CaB7 (space group Imma, orthorhombic), vacancy on the B sublattice, in the growth limit that most favours this defect by ML-r2SCAN with HSE06 band edges (remark: further charges may be stable) => energy of defect formation with the Fermi level at the gap centre 3.76 eV
Nb2Bi4O11 (space group P-1, triclinic), vacancy on the Bi sublattice, in the growth limit that most favours this defect by ML-r2SCAN with HSE06 band edges (remark: further charges may be stable) => energy of defect formation with the Fermi level at the gap centre 1.08 eV
Ag2Hg2SiSeS4 (space group P1), Cl on S's site, in the growth that favours it most by ML-r2SCAN with HSE06 band edges (remark: further charges may be stable) => energy of defect formation with the Fermi level at the gap centre 0.19 eV
ZnMg2Se6 (space group P21/c, monoclinic), vacancy on the Mg sublattice, in the growth limit that most favours this defect by ML-r2SCAN+rVV10 with HSE06 band edges (remark: further charges may be stable) => energy of defect formation with the Fermi level at the gap centre 0.54 eV
BaCaTaN3 (space group Cmcm), O on N's site, in the growth that favours it most by ML-r2SCAN with HSE06 band edges (remark: further charges may be stable) => energy of defect formation with the Fermi level at the gap centre -0.43 eV
sperrylite (PtAs2), Mo incorporated on the As sublattice, in the growth limit that most favours this defect by ML-r2SCAN with HSE06 band edges (remark: further charges may be stable) => energy of defect formation with the Fermi level at the gap centre 2.68 eV
CuFrGeSe3 (space group Cc, monoclinic), Sb incorporated on the Ge sublattice, in the growth limit that most favours this defect by ML-r2SCAN with HSE06 band edges (remark: further charges may be stable) => energy of defect formation with the Fermi level at the gap centre 0.88 eV
In2Zn3Mg3K2Te10 (space group P3m1, trigonal), Mg interstitial, in the growth limit that most favours this defect by ML-r2SCAN+rVV10 with HSE06 band edges (remark: further charges may be stable) => energy of defect formation with the Fermi level at the gap centre 0.87 eV
AlCuS2 (space group I-42d, tetragonal), vanadium incorporated on the Cu sublattice, in the growth limit that most favours this defect by ML-r2SCAN with HSE06 band edges (remark: further charges may be stable) => energy of defect formation with the Fermi level at the gap centre 1.82 eV
KCd2BO3Cl2 (space group R32, rhombohedral), F incorporated on the O sublattice, in the growth limit that most favours this defect by ML-r2SCAN with HSE06 band edges (remark: further charges may be stable) => energy of defect formation with the Fermi level at the gap centre 0.46 eV
CaC2 (space group I4/mmm, tetragonal), Ga incorporated on the C sublattice, in the growth limit that most favours this defect by ML-r2SCAN with HSE06 band edges (remark: further charges may be stable) => energy of defect formation with the Fermi level at the gap centre 1.13 eV
Y2Ca2O5 (space group P-1, triclinic), vacancy on the O sublattice, in the growth limit that most favours this defect by ML-r2SCAN with HSE06 band edges (remark: further charges may be stable) => energy of defect formation with the Fermi level at the gap centre -0.91 eV
TaLu3O7 (space group C2221, orthorhombic), Ta interstitial, in the growth limit that most favours this defect by ML-r2SCAN with HSE06 band edges (remark: further charges may be stable) => energy of defect formation with the Fermi level at the gap centre -0.03 eV
Ni3BaSe4 (space group P21/m, monoclinic), vacancy on the Se sublattice, in the growth limit that most favours this defect by ML-r2SCAN with HSE06 band edges (remark: further charges may be stable) => energy of defect formation with the Fermi level at the gap centre 1.45 eV
BeSb6Se8S2 (space group R3m, rhombohedral), Se interstitial, in the growth limit that most favours this defect by ML-r2SCAN with HSE06 band edges (remark: further charges may be stable) => energy of defect formation with the Fermi level at the gap centre 1.14 eV
Sn2Ag3Ge3P6 (space group I-43m, cubic), interstitial H atom by an ML model of the study of a defect (r2SCAN, against HSE06's band edges) (remark: further charges may be stable) => mid-gap defect formation energy in the most favourable chemical-potential limit 1.62 eV
KGe2P3 (space group C2/c, monoclinic), Mn incorporated on the Ge sublattice by an ML model of the study of a defect (r2SCAN, against HSE06's band edges) (remark: further charges may be stable) => mid-gap defect formation energy in the most favourable chemical-potential limit 1.08 eV
HfCu2Te2Se (space group C2/m, monoclinic), interstitial H atom, in the growth limit that most favours this defect by ML-r2SCAN with HSE06 band edges (remark: further charges may be stable) => energy of defect formation with the Fermi level at the gap centre 1.66 eV
La(SH)S (space group P21/m), Se on S's site, in the growth that favours it most by ML-r2SCAN+rVV10 with HSE06 band edges (remark: further charges may be stable) => energy of defect formation with the Fermi level at the gap centre 0.34 eV
In2ZnAg2S5 (space group Cm, monoclinic), interstitial H atom by an ML model of the study of a defect (r2SCAN, against HSE06's band edges) (remark: further charges may be stable) => mid-gap defect formation energy in the most favourable chemical-potential limit 0.98 eV
Ga2SbAsSe2 (space group P3m1, trigonal), interstitial H atom by an ML model of the study of a defect (r2SCAN+rVV10, against HSE06's band edges) (remark: further charges may be stable) => mid-gap defect formation energy in the most favourable chemical-potential limit 1.28 eV
Ca2Si (space group Pnma, orthorhombic), Ti incorporated on the Ca sublattice, in the growth limit that most favours this defect by ML-r2SCAN with HSE06 band edges (remark: further charges may be stable) => energy of defect formation with the Fermi level at the gap centre 1.04 eV
SrGe2O5 (space group P-1), Ge vacancy, in the growth that favours it most by ML-r2SCAN with HSE06 band edges (remark: further charges may be stable) => energy of defect formation with the Fermi level at the gap centre 5.34 eV
Ge2RuSeS2 (space group Pc, monoclinic), P incorporated on the Ge sublattice, in the growth limit that most favours this defect by ML-r2SCAN+rVV10 with HSE06 band edges (remark: further charges may be stable) => energy of defect formation with the Fermi level at the gap centre 0.87 eV